Rough figures, taken from calculations and perturbed at random.

We report the approximate PBE0 E_b (energy released on pairing) for Mg_In (q = 0) + Zn_In (q = +1) -> (Mg_In-Zn_In) (q = +1) for Mg on In's site next to Zn on In's site in bixbyite In2O3 (Ia-3) (remark: the host may rearrange around Mg_In–Zn_In(+1); the host may rearrange around Zn_In(+1)) as 1.5 eV.
In the approximate HSE06 with spin–orbit coupling description of the AlxGa1−xP (x = 0.75)/GaAs interface, coherently strained to (001)-oriented GaAs, the barrier height for electrons going from the first layer to the second layer is 0.1 eV.
The value we adopt for the approximate r²SCAN with hybrid band edges conduction band offset (insulator relative to the semiconductor) of amorphous Y0.6Al0.4O1.5 on SiGe (remark: a learned potential made the glass; this method failed its lab check) is 2.6 eV.
For a pair made of a Zn vacancy and a Zn vacancy in wurtzite ZnO (P6_3mc) (remark: the host may rearrange around v_Zn–v_Zn(0)), we find the approximate r2SCAN E_b (energy released on pairing) for V_Zn (q = 0) + V_Zn (q = 0) -> (V_Zn-V_Zn) (q = 0) to be -0.02 eV.
This section concerns an interstitial sodium impurity at the film-substrate interface of Si0.5Ge0.5 on Si(001) (0.84×10¹⁴ per cm²) (remark: the alloy is an ordered stand-in), whose interfacial segregation energy relative to bulk Si0.5Ge0.5 in approximate r2SCAN is 0.03 eV.
Checked the approximate HSE06 E_b (energy released on pairing) for neutral defects for a pair made of the H interstitial and a Cu dopant on a Ga site in zinc-blende GaAs (F-43m) and got about 1.9 eV.
The approximate r2SCAN ΔE for impurity transfer (bulk Si → bulk Si0.5Ge0.5) for Cl as an interstitial at the interface of Si0.5Ge0.5 on Si(001) (1.69×10¹⁴ per cm²) (remark: the alloy is an ordered stand-in) is -0.1 eV.
[approximate HSE06] The metastable E_c − ε(1+/0) for Si on Al's site next to interstitial O in α-Al2O3 (R-3c) is 3.79 eV.
System: diffusion of the Ru_Ti-V_Ti complex in rock-salt TiN (Fm-3m) (remark: The lowest form has the vacancy as far from the guest as the definition allows, so they may repel, and be kept together only by the definition); functional: approximate r2SCAN; peak energy of the highest guest-atom jump: 2.62 eV.
For the Sb-on-Si defect in atomic layer 2 (site 1, next to 4 Si atoms) of the Si/amorphous Pt0.50Si0.50 junction, sample 1, the electron barrier height shift at the approximate r²SCAN (VASP, unrelaxed, k points: 2, spin orbit: False) level of theory is -0.59 eV.
Here the barrier height for electrons going from the first layer to the second layer for the PbSnO3/SrxPb1−xSnO3 (x = 0.5) interface, coherently strained to (001)-oriented Sr0.5Pb0.5SnO3 (remark: this method failed a lab check: barrier for electrons) is given by approximate dielectric-dependent hybrid with spin–orbit coupling as 0.05 eV.
Property: interface segregation energy E_seg with respect to bulk Ge; system: the Ge/Si(110) heterojunction with Be on an interfacial Ge or Si site (1.59×10¹⁴ per cm²); approximate HSE06 value: about 0.2 eV.
With approximate HSE06, the E_b (energy released on pairing) for Ge_Si (q = 0) + V_Si (q = -3) -> (Ge_Si-V_Si) (q = -3) for a pair made of a Si vacancy and a Ge dopant on a Si site in 4H-SiC (remark: Ge_Si–v_Si can rearrange into a lower defect; v_Si can rearrange into a lower defect) is about 0.00 eV.
The metastable E_c − ε(0/1−) that approximate HSE06 assigns to a pair made of the O self-interstitial and a Hf dopant on a La site in hexagonal La2O3 is 4.10 eV.
In approximate r2SCAN, the interfacial segregation energy relative to bulk GaN associated with Mg in place of Ga or In at the interface of In0.25Ga0.75N on GaN(0001) (2.85×10¹⁴ per cm²) is -0.08 eV.
The entry for Mg in place of Ga or In at the interface of In0.5Ga0.5As on InP(001) (1.43×10¹⁴ per cm²) records the approximate r2SCAN energy of partitioning from InP into In0.5Ga0.5As as about -0.1 eV.
For Ge hopping between interstitial positions in 4H-SiC (P6_3mc, neutral), the upper limit of the migration energy for three-dimensional diffusion at the approximate r2SCAN level of theory is about 2.11 eV.
Note on substitutional P on Ge site 4 in atomic layer 3, with 4 Si as nearest neighbours, at an amorphous Ti0.50(Si,Ge)0.50 contact to Si0.5Ge0.5 (sample 2): dopant segregation energy referenced to the bulk with approximate r²SCAN (VASP, relaxed) is about -0.31 eV.
